Neural-network predictions for real and hypothetical materials (not calculations).

Task: estimate the ML-DFT (r2SCAN) result for TiSc2Hf3N6 (C2/m, #12).
Answer: Pugh ratio (K/G) 1.4